1. La9Ga6Ir2Pd [P1]: ML-r2SCAN unscreened plasma energy of free electrons 1.9 eV